Wherever a method is named below, the value is a machine-learned estimate of what it would give, not a calculation or measurement. Some random noise has been added.

The segregation energy (minimum dopant energy over interface sites minus its energy within the semiconductor) for Au at an interstitial site at the interface of La2Ni3 on Si(110) (remark: an idealized interface), according to ML-predicted r2SCAN, is about -3.3 eV.
The ML-predicted r2SCAN result for the segregation energy (best interface site versus semiconductor bulk, negative values favour pile-up) of Y on Ge(001) with an interstitial Ti atom at the interface (remark: an idealized interface) is about -3.11 eV.
ML-predicted r2SCAN | Te on the Si sublattice at the interface that SiGe(110) forms with HfSi (remark: an idealized interface) | dopant segregation energy | -2.3 eV
For an interface between YRh and Si(001) containing the Zn-on-Si substitution (remark: an idealized interface), ML-predicted r2SCAN gives the dopant segregation energy (positive if the dopant prefers the semiconductor interior to every interface site) as about -1.91 eV.
Next is an interstitial C atom at the plane of contact between amorphous Lu0.8Ti0.2O1.6 and Si(001) (remark: an idealized interface; a learned potential made the glass), where ML-predicted r2SCAN puts the dopant segregation energy at -0.63 eV.
According to ML-predicted r2SCAN, the best-site segregation energy for Pt2Si on SiGe(110) with a single Ga atom replacing Si at the interface (remark: an idealized interface) equals -0.1 eV.
For the C49-TiSi2/Ge(111) interface with one Pt atom in an interstitial position (remark: an idealized interface), ML-predicted r2SCAN gives the interface segregation energy as -1.68 eV.
For W5Si3 on Si(111) with one Ta atom in an interstitial position at the interface (remark: an idealized interface), the segregation energy (best interface site versus semiconductor bulk, negative values favour pile-up) at the ML-predicted r2SCAN level of theory is about -3.0 eV.
